Estimates from a network trained on simulations for real and hypothetical materials:

With ML-r²SCAN, we obtain for Ba2SeS [#8] a n_max − n_min of 0.007.

Calculations on La5RhAg4 [#123] with ML-r²SCAN yield a width of the photon-energy range with hyperbolic dispersion of 0.000 eV.

Calculations on CaH4C2N2O6 [#20] with ML-r²SCAN yield a negative ratio of transverse to axial strain of 0.326.

Calculations on Zr3PtAl3Si2 [P-62m] with ML-r²SCAN yield an ε_2^inter(1 eV) of 28.5.

Calculations on Sc4NbRh5 [P4/mmm] with ML-r²SCAN yield a product of resistivity and electron mean free path along the most favourable axis of 11.4 ×10⁻¹⁶ Ω m².

With ML-r2SCAN+rVV10, we obtain for Cu3GeB3PS7 [#2] a CIELAB lightness of 57.9.

Calculations on Ca2CuCoP2 [P-3] with ML-r²SCAN yield a second-order elastic constant C12 of 55 GPa.

With ML-r2SCAN+U, we obtain for Gd2Co2O5 [#123] a VB1–VB2 splitting in the spin channel of the VBM of 0.077 eV.

Calculations on LaRhAuAs2 [#72] with ML-r²SCAN yield a width of the photon-energy range with hyperbolic dispersion of 0.000 eV.

With ML-r2SCAN+rVV10, we obtain for Rb3AgSe2 [#167] an E_coh per atom of 2.85 eV per atom.

Calculations on the V_O× defect in CaAl2ThO6 [#26] with ML-r²SCAN yield a ΔM_tot per vacancy of 0.001 μB.

Calculations on Mg7Rb [#187] with ML-r²SCAN yield an unscreened plasma energy (minimum over polarisation directions) of 4.26 eV.